Estimated by a model fitted to DFT

{"formula": "P6₃/mmc Ru (101̄1) deposited on Pnma TiSi (210)", "xc": "ML-estimated r2SCAN+rVV10", "work of separation [J/m2]": 4.94}
{"formula": "P3̄1m BaSb₂O₆ (101̄2) deposited on P4₂/nmc ZrO₂ (100)", "xc": "ML-estimated r2SCAN+rVV10", "work of separation [J/m2]": 2}
{"formula": "P6₃/mmc Ho (101̄1) deposited on Fm3̄m ZrC (100)", "xc": "ML-estimated r2SCAN+rVV10", "work of separation [J/m2]": 2.63}
{"formula": "R3̄ CaSnO₃ (011̄2) deposited on Pm3̄m SrTiO₃ (110)", "xc": "ML-estimated r2SCAN+rVV10", "work of separation [J/m2]": 1.37}
{"formula": "P4/mbm Nb3Si2(110) on P4/mmm FePt(101)", "xc": "ML-estimated r2SCAN+rVV10", "work of separation [J/m2]": 4.22}
{"formula": "I4/m Nb₅Se₄ (110) deposited on Pm3̄m LaCd (100)", "xc": "ML-estimated r2SCAN+rVV10", "work of separation [J/m2]": 1.77}
{"formula": "Pm3̄n V₃Sn (100) deposited on P6₃/mmc InGaO₃ (101̄2)", "xc": "ML-estimated r2SCAN+rVV10", "remark": "this method failed a lab check: work of separation", "work of separation [J/m2]": 2.87}
{"formula": "Fm3̄m Au (110) deposited on Cmcm YSi (010)", "xc": "ML-estimated r2SCAN+rVV10", "work of separation [J/m2]": 3.14}
{"formula": "Fm3̄m ScSe (100) deposited on Fm3̄m PbS (100)", "xc": "ML-estimated r2SCAN+rVV10", "remark": "this method failed a lab check: work of separation", "work of separation [J/m2]": 0.44}
{"formula": "Fm-3m ScSb(100) on Fd-3m NdPt2(100)", "xc": "ML-estimated r2SCAN+rVV10", "work of separation [J/m2]": 1.97}
{"formula": "P6₃/mmc C (0001) deposited on P2/c GdTaO₄ (010)", "xc": "ML-estimated r2SCAN+rVV10", "remark": "this method failed a lab check: work of separation", "work of separation [J/m2]": 0.25}
{"formula": "P6/mmm AlB₂ (0001) deposited on Pm3̄m AuZn (111)", "xc": "ML-estimated r2SCAN+rVV10", "work of separation [J/m2]": 2.3}
{"formula": "P6₃/mmc Tb (101̄0) deposited on Cmcm NiB (010)", "xc": "ML-estimated r2SCAN+rVV10", "work of separation [J/m2]": 3.32}
{"formula": "K(110) on TiSi2(001) (C54 structure)", "xc": "ML-estimated r2SCAN+rVV10", "remark": "this method has passed no lab check, and failed one on pairs that react", "work of separation [J/m2]": 0.79}
{"formula": "P2₁/m HfSe₃ (101) deposited on Cmc2₁ Rb₂Se₃ (010)", "xc": "ML-estimated r2SCAN+rVV10", "work of separation [J/m2]": 0.33}
{"formula": "Fm3̄m Ag (110) deposited on Pm3̄n V₃Sn (100)", "xc": "ML-estimated r2SCAN+rVV10", "work of separation [J/m2]": 2.54}
{"formula": "Pnma MoGe2(101) on P-3m1 Ge2As2Te5(0001)", "xc": "ML-estimated r2SCAN+rVV10", "remark": "this method failed a lab check: work of separation", "work of separation [J/m2]": 1.1}
{"formula": "P4/nmm ZrS (001) deposited on Im3̄m W (110)", "xc": "ML-estimated r2SCAN+rVV10", "work of separation [J/m2]": 2.14}
{"formula": "Pm3̄m TmMg (100) deposited on Fd3̄m LaRu₂ (110)", "xc": "ML-estimated r2SCAN+rVV10", "work of separation [J/m2]": 3.52}
{"formula": "Pmmn Ag₃Sn (100) deposited on F4̄3m YPtSb (110)", "xc": "ML-estimated r2SCAN+rVV10", "remark": "this method failed a lab check: work of separation", "work of separation [J/m2]": 1.58}
{"formula": "Pnma AlO₂H (100) deposited on P3̄m1 BaMg₂Bi₂ (0001)", "xc": "ML-estimated r2SCAN+rVV10", "work of separation [J/m2]": 0.77}
{"formula": "Pm3̄m CuAu₃ (110) deposited on F4̄3m TiPtGe (100)", "xc": "ML-estimated r2SCAN+rVV10", "remark": "this method failed a lab check: work of separation", "work of separation [J/m2]": 2.97}
{"formula": "P6/mmm YSi2(10-11) on P63/mmc YSF(0001)", "xc": "ML-estimated r2SCAN+rVV10", "remark": "this method failed a lab check: work of separation", "work of separation [J/m2]": 0.7}
{"formula": "R-3m PdCoO2(01-12) on I4/mmm Gd2BiO2(103)", "xc": "ML-estimated r2SCAN+rVV10", "work of separation [J/m2]": 1.9}